Estimates for ideal, clean interfaces

hexagonal Mg(0001) covered by hexagonal La10Si8O3(10-10)
functional: estimated r2SCAN+rVV10
work of separation: 1.34 J/m²